# Learned estimates of DFT results for possibly hypothetical materials (not calculations)

Calculations on monolayer BiOCl on 1T-TaSe2 with ML-r2SCAN+rVV10 yield an energy per unit area to separate the interface into unrelaxed slabs of 0.23 J/m².